Sc2Ag2Hf (space group I4/mmm) by ML-r²SCAN → R at λ = 450 nm 49.1 %
intermetallic Hf2ZrPd2 (space group R-3m) by ML-r²SCAN → R at λ = 450 nm 48.5 %